Surrogate-model predictions

ML-predicted HSE06 predicts that substitutional W on the Ga sublattice paired with a Zn_Ga substitution in wurtzite GaN has a binding energy (positive if they attract) (Fermi level at the conduction band's bottom) of 0.3 eV.